Estimated by a model fitted to DFT

With ML-HSE06, we obtain for a pair made of niobium replacing hafnium and a copper interstitial defect in monoclinic hafnium oxide (P2$_{1}$/c) a binding energy E$_{b}$ (isolated defects minus complex) for Nb$_{\mathrm{Hf}}^{-}$ + Cu$_{\mathrm{i}}^{-}$ → (Nb$_{\mathrm{Hf}}$-Cu$_{\mathrm{i}}$)$^{2-}$ of 0.2 eV.